Throughout this document, values are a machine-learned model's estimates of what the named functional would produce, not calculations or measurements. Some random noise has been added.

According to ML-predicted HSE06, the binding energy (positive if they attract) (between neutral defects) for Pd on Al's site next to Zr on Al's site in zinc-blende AlAs (F-43m) equals 0.94 eV.
Next is Ru (0001) bonded to SrO (110) with an amount of P equivalent to 1/4 ML in between (remark: not checked against measurements), where ML-predicted r²SCAN puts the interfacial work of separation at 1.5 J m-2.
For the relaxed work of separation (impurity left on the energetically preferred surface) for Cu (111) on VB (101) with Zr at a dose of 1.0e15 cm^-2 trapped beneath the film (remark: not checked against measurements), the ML-predicted r²SCAN value is 2.9 J m-2.
For the best-site segregation energy for an interstitial Pd atom at the buried interface of Ru (hcp)-covered Si (111) (remark: an idealized interface), the ML-predicted r²SCAN value is -1.8 eV.
Note on substitutional Bi on the Si site at the interface between Lu (hcp) and Si (110) (remark: an idealized interface): solute segregation energy (energy with the dopant at its preferred interface site less that with it in the semiconductor) with ML-predicted r²SCAN is -1.42 eV.
At the ML-predicted r²SCAN level, the relaxed film-substrate work of separation for Y2SiO5 (-111) covered first with an amount of Cr equivalent to 1/4 ML and then with Ni (001) (remark: not checked against measurements) is about 1.12 J m-2.
For interstitial Hf next to interstitial Hf in theta-Al2O3 (C2/m), ML-predicted HSE06 gives the binding energy (positive if they attract) (between neutral defects) as about 0.49 eV.
For NiAl (110) in contact with Al-terminated Ti2AlC (0001) across an interface containing 4.5 atoms of C per square nanometre (remark: this method has passed no lab check, and failed one on pairs that react), ML-predicted r2SCAN+rVV10 gives the relaxed adhesion energy (work per area to split the interface, minimized over which surface keeps the impurity) as 2.62 J m-2.
Checked the ML-predicted r²SCAN segregation energy (minimum dopant energy over interface sites minus its energy within the semiconductor) for interstitial Ag where Rh2Sn meets Si (111) (remark: an idealized interface) and got -2.2 eV.
Going by ML-predicted HSE06, the attachment energy (one extra neutral interstitial joining a neutral cluster, positive if bound) for the vacancy-centred CV cluster in diamond-cubic germanium (Fd-3m) after capturing an interstitial O atom should be 1.96 eV.
Evaluating the interfacial work of separation for the Ir (111)/RuO2 (101) interface with N at a dose of 1.0e15 cm^-2 (remark: this method has passed no lab check, and failed one on pairs that react) with ML-predicted r2SCAN+rVV10 gives 1.2 J m-2.
In the case of a Cu interstitial next to a W interstitial in α-Ge, the binding energy Eb for neutral defects (> 0 is attractive) from ML-predicted HSE06 is 0.5 eV.
Here the impurity-modified work of separation for the Li (110)/Mo2C (111) interface after the addition of C impurities at 7.1e14 cm⁻² (remark: this method has passed no lab check, and failed one on pairs that react) is given by ML-predicted r2SCAN+rVV10 as 2.63 J m-2.
